Approximate values from a learned model for known or invented materials (not first-principles results).

tetragonal Sb₂SeS₄ (I4/m) (at 300 K) was studied in ML-DFT (r2SCAN), where its Λ_median of heat-carrying phonons equals 13.0 nm.
cubic YZn(110) deposited on rhombohedral NaErS₂(101̄4) was studied in ML-r²SCAN+rVV10 with HSE06 band edges (remark: this method failed a lab check; 4f levels left out), where its barrier height ΦBp equals 2.83 eV.
Within ML-DFT (r2SCAN), orthorhombic Y₂Pt₄ZnAl₃ (Cmmm) is found to have a reflectance at a wavelength of 633 nm of 64.6 %.
orthorhombic CsCuP₃ (Fmmm) was studied in ML-r²SCAN shifted to the HSE06 gap, where its optical absorption coefficient for vertical transitions at a wavelength of 589 nm equals 12.6 per μm.
rhombohedral ScPd₄CuZn₂ (R3̄m) was studied in ML-DFT (r2SCAN), where its visible transmittance T_vis at a film thickness of 10 nm equals 28.7 %.
Within ML-r²SCAN+rVV10, rhombohedral Ca₃Y₂Te₆ (R3̄m) (at 300 K) is found to have a percent of lattice heat conduction due to interband phonon tunneling of 4.3.
hexagonal Y₇Al₈Cu₇AgPd (P6̄2m) was studied in ML-DFT (r2SCAN), where its width of the energy range where the principal components of Re ε differ in sign equals 0.000 eV.
monoclinic TaV₇C₄Se₃ (C2) was studied in ML-DFT (r2SCAN), where its absolute spin polarisation at the Fermi level equals 0.2 %.